# Output of a DFT surrogate

non-crystalline Si₀.₉Al₀.₀₇Ta₀.₀₃Ox by ML-hybrid DFT (HSE06) (remark: a learned potential made the glass) -> estimated band gap including tail states 5.95 eV
amorphous Te-As-Ge-Se-Si (24 at.% As, 22 at.% Ge, 15 at.% Se and 7 at.% Si, balance Te) by ML-hybrid DFT (HSE06) (remark: a learned potential made the glass) -> estimated energy gap excluding band tails 1.55 eV
non-crystalline Si₀.₉₆Ta₀.₀₄Ox by ML-hybrid DFT (HSE06) (remark: a learned potential made the glass) -> estimated band gap including tail states 6.22 eV
amorphous S-As-Sb-Ga (26 at.% As, 18 at.% Sb and 16 at.% Ga, balance S) by ML-hybrid DFT (HSE06) (remark: a learned potential made the glass) -> estimated energy gap excluding band tails 1.84 eV